A fitted model's guesses for known or invented materials (not first-principles results)

We ran ML-r²SCAN+rVV10 with HSE06 band edges on CaF2(111) with a TlAgTe(001) overlayer and found that its hole barrier from TlAgTe into CaF2 is 5.29 eV.
We ran ML-r²SCAN+rVV10 with HSE06 band edges on P-3m1 MgBr2(0001) on I41/amd ZrSiO4(100) and found that its hole barrier from MgBr2 into ZrSiO4 is 1.10 eV.
We ran ML-r²SCAN+rVV10 with HSE06 band edges on CdCl2(0001) with a CaS(100) overlayer, fit 2 and found that its hole barrier from CaS into CdCl2 is 3.64 eV.
We ran ML-r²SCAN+rVV10 with HSE06 band edges on rhombohedral Al2O3(11-23) with a PrN(100) overlayer, fit 2 (remark: 4f levels left out) and found that its hole barrier from PrN into Al2O3 is 3.33 eV.
We ran ML-r²SCAN+rVV10 with HSE06 band edges on CaMoO4(001) with a Cu2ZnSiS4(010) overlayer and found that its hole barrier from Cu2ZnSiS4 into CaMoO4 is 2.95 eV.
We ran ML-r²SCAN+rVV10 with HSE06 band edges on HfS2(0001) with a CaCl2(110) overlayer and found that its hole barrier from CaCl2 into HfS2 is -1.90 eV.
When NaF(100) with a BAs(111)B overlayer, fit 2 is calculated with ML-r²SCAN+rVV10 with HSE06 band edges, the hole barrier from BAs into NaF is 3.39 eV.
We ran ML-r²SCAN+rVV10 with HSE06 band edges on SrO(100) with a KNdTe2(10-14) overlayer (remark: 4f levels left out) and found that its hole barrier from KNdTe2 into SrO is 1.94 eV.
When ε-GaSe(0001) with a cubic GaN(110) overlayer is calculated with ML-r²SCAN+rVV10 with HSE06 band edges, the hole barrier from GaN into GaSe is -0.85 eV.
We ran ML-r²SCAN+rVV10 with HSE06 band edges on P-3m1 SrMg2Sb2(10-11) on P-3m1 Mg3Sb2(0001) and found that its hole barrier from SrMg2Sb2 into Mg3Sb2 is -0.35 eV.
When BaSe3(100) with a Na4OI2(001) overlayer is calculated with ML-r²SCAN+rVV10 with HSE06 band edges, the hole barrier from Na4OI2 into BaSe3 is 0.08 eV.
When SrAl4O7(100) with a cubic LaAlO3(110) overlayer is calculated with ML-r²SCAN+rVV10 with HSE06 band edges, the hole barrier from LaAlO3 into SrAl4O7 is 0.30 eV.